ML estimates for known or invented materials:

Calculations on AlP1−xSbx (x = 0.4375)/InxGa1−xAs (x = 0.4375), coherently strained to (001)-oriented GaAs with ML-HSE06 + SOC (remark: this method failed a lab check) yield a CBO (In0.4375Ga0.5625As relative to AlP0.5625Sb0.4375) of -0.30 eV.

Calculations on the AlCa3Ge3 (101) surface (Imm2, no. 44) with ML-r2SCAN yield a specific surface energy of 0.71 J/m^2.

With ML-HSE06 + SOC, we obtain for InAs0.1875P0.75Sb0.0625/InP, coherently strained to (110)-oriented InP (remark: this method failed a lab check) a CBO (InP relative to InAs0.1875P0.75Sb0.0625) of 0.10 eV.

With ML-r²SCAN+rVV10, we obtain for La3Au3Sb4 (I-43d) (temperature: 300) a Tr(κL)/3 of the isotopically pure material at room temperature (BTE, r2SCAN functional) of 1.76 W/(m K).

With ML-r2SCAN, we obtain for RuIr3Sn32Ga12 (P-1, no. 2) a shear elastic modulus of 27.3 GPa.

Calculations on NbZr18Hf2Y3 (P3, no. 143) with ML-r2SCAN yield a predicted band gap of 0.00 eV.

Calculations on IrPbCsCl6 (P-31c, no. 163) with ML-r²SCAN+rVV10 yield a formation energy per atom of -1.30 eV/atom.

With ML-r²SCAN+rVV10, we obtain for C16H6Br2N4 (Pnma, no. 62) a predicted band gap of 2.27 eV.

Calculations on Mn3H18C17N6Cl4O5 (P-1, no. 2) with ML-r²SCAN+rVV10 (remark: without LO-TO splitting) yield a highest optical phonon frequency at Γ of 3579 1/cm.

With ML-r²SCAN+rVV10, we obtain for NP4N5 (Cmcm, no. 63) an effective mass of electrons of 0.99 mₑ.

Calculations on InxGa1−xP (x = 0.8125)/InAs1−xSbx (x = 0.125), coherently strained to (001)-oriented InP with ML-HSE06 + SOC (remark: this method failed a lab check) yield a VBO (In0.8125Ga0.1875P relative to InAs0.875Sb0.125) of -0.70 eV.

With ML-r²SCAN with hybrid band edges, we obtain for amorphous Y0.6Sr0.4O0.79N0.34 on GaSb (remark: a learned potential made the glass; this method failed a lab check) an electron barrier height of 1.14 eV.